Machine-learning estimates for real and hypothetical materials (not simulated directly):

Task: estimate the ML-r²SCAN with HSE06 band edges result for a film of CaSi2 on c-BN(110) (remark: this method failed a lab check).
Answer: electron barrier height 2.02 eV

Task: estimate the ML-r²SCAN+U+rVV10 result for monoclinic C2CoFe2O6 [Cm].
Answer: modulus of rigidity (G) 31.2 GPa

Task: estimate the ML-r²SCAN+rVV10 result for monolayer ZrS3 on Ti3C2Cl2.
Answer: unrelaxed work of adhesion 0.27 J/m²

Q: What does ML-r2SCAN meta-GGA give for the (110) monoclinic BCo2PSe6 surface [P21/c] (from the bulk band edges)?
A: The valence band maximum below the vacuum level is 5.48 eV.

Task: estimate the ML-r2SCAN meta-GGA result for hexagonal Ba3GaSr3Zn2 [P-62m].
Answer: modulus of rigidity (G) 8.6 GPa

Task: estimate the ML-r²SCAN with hybrid band edges result for amorphous Al0.6Y0.4O1.29N0.14 deposited on 4H-SiC (remark: a learned potential made the glass; this method failed a lab check).
Answer: ΔEc (Al0.6Y0.4O1.29N0.14 relative to 4H-SiC) 0.67 eV

Task: estimate the ML-r²SCAN with HSE06 band edges result for the O vacancy (V_O) in orthorhombic GeMg2O4 [Imma] (remark: further charges may be stable).
Answer: (+/0) defect level above the top of the valence band 3.40 eV

Task: estimate the ML-r²SCAN+rVV10 result for P-3m1 BaMg2As2(10-11) on Pm-3m HfAu3(110) (remark: this method failed a lab check).
Answer: ideal work of separation 1.67 J/m²

Task: estimate the ML-r2SCAN meta-GGA result for the (110) surface of CoNi2Sn4 [C2/m].
Answer: E_surf 1.09 J/m²

Task: estimate the ML-r²SCAN+D3 result for Te-Ge-Se-As glass (14 at.% Ge, 10 at.% Se and 6 at.% As, balance Te) (remark: a learned potential made the glass).
Answer: estimated band gap excluding tail states 1.01 eV

Q: What does ML-r²SCAN+rVV10 give for rhombohedral Br6SnTl2 [R3m]?
A: The compression modulus is 17.1 GPa.

Task: estimate the ML-r²SCAN+U, without spin-orbit coupling, over all directions result for Ce2ZnMnO6 [R3].
Answer: conduction-band effective mass 26.2 m_0